crystal  space group  method  result
Sr$_5$Mg$_4$Al$_6$Au$_{10}$  P2$_1$/m, no. 11  ML-r2SCAN  average imaginary part of the interband relative permittivity (800–2500 nm) 47.4
La$_{16}$TaNb$_7$Te$_4$O$_{48}$  P4/mmm, no. 123  ML-r2SCAN shifted to the HSE06 gap  RI at 589 nm (along c) 2.33
BaGa4O7  P-62m  ML-r2SCAN  max. coupling kt² 0.81 %
La$_3$GaO$_7$  P2$_1$2$_1$2$_1$, no. 19  ML-r2SCAN+U  specific heat at constant volume at 298 K 0.384 J g⁻¹ K⁻¹